Machine-learning estimates, not calculations

Crystal; System; Theory; Binding energy (positive if they attract) (H_i(-1) + Hf_i(+2) → H_i–Hf_i(+1)) [eV]
ferroelectric orthorhombic hafnium(IV) oxide; Hf–H defect pair (Hf_i–H_i); ML-HSE06; 1.09